Q: What does ML-r²SCAN with HSE06 band edges give for YNi3 on ZnO(10-10) (remark: this method failed a lab check)?
A: The electron Schottky barrier is -0.3 eV.

Task: estimate the ML-r²SCAN with HSE06 band edges result for PdSn3 in contact with Ge(111) (remark: this method failed a lab check).
Answer: electron Schottky barrier 0.7 eV

Task: estimate the ML-r²SCAN with HSE06 band edges result for Hf4CuSi4 in contact with α-Ga2O3(0001) (remark: this method failed a lab check).
Answer: electron Schottky barrier 0.1 eV

Task: estimate the ML-r²SCAN with HSE06 band edges result for Pd3Pb in contact with β-Ga2O3(001) (remark: this method failed a lab check).
Answer: electron Schottky barrier 1.2 eV

Task: estimate the ML-r²SCAN with HSE06 band edges result for RhSi in contact with 6H-SiC(0001) (remark: this method failed a lab check).
Answer: electron Schottky barrier 1.4 eV

Q: What does ML-r²SCAN with HSE06 band edges give for Mg2Er in contact with GaN(0001) (remark: this method failed a lab check; 4f levels left out)?
A: The electron Schottky barrier is 0.6 eV.

Task: estimate the ML-r²SCAN with HSE06 band edges result for ScNi2 in contact with Si(110) (remark: this method failed a lab check).
Answer: electron Schottky barrier 0.4 eV

Q: What does ML-r²SCAN with HSE06 band edges give for YPt2 in contact with AlP(001) (remark: this method failed a lab check)?
A: The electron Schottky barrier is 0.5 eV.